Estimated by a model fitted to DFT

{"formula": "delafossite PtCoO2 (01-12) grown on zircon-type TbVO4 (100)", "xc": "surrogate r2SCAN+rVV10", "remark": "this method failed a lab check: work of separation", "work of separation (WoS) [J/m2]": 1.21}
{"formula": "cubic VH2 (111) grown on 1T-PtTe2 (0001)", "xc": "surrogate r2SCAN+rVV10", "work of separation (WoS) [J/m2]": 0.88}
{"formula": "orthorhombic Cu2SnTe3 (010) grown on β-WP2 (010)", "xc": "surrogate r2SCAN+rVV10", "work of separation (WoS) [J/m2]": 0.55}
{"formula": "cubic TaIr3 (111) grown on trigonal CaMg2N2 (0001)", "xc": "surrogate r2SCAN+rVV10", "remark": "this method failed a lab check: work of separation", "work of separation (WoS) [J/m2]": 2}
{"formula": "hexagonal WN (10-10) grown on rhombohedral TlBiTe2 (10-14)", "xc": "surrogate r2SCAN+rVV10", "remark": "this method failed a lab check: work of separation", "work of separation (WoS) [J/m2]": 0.56}
{"formula": "cubic ErSb (100) grown on orthorhombic ZrGe2 (010)", "xc": "surrogate r2SCAN+rVV10", "work of separation (WoS) [J/m2]": 1.69}
{"formula": "hexagonal WN (10-12) grown on CsCl-type NdZn (100)", "xc": "surrogate r2SCAN+rVV10", "work of separation (WoS) [J/m2]": 3.76}
{"formula": "Fm-3m CoSi2(111) on R-3m KLaO2(0001)", "xc": "surrogate r2SCAN+rVV10", "remark": "this method failed a lab check: work of separation", "work of separation (WoS) [J/m2]": 0.64}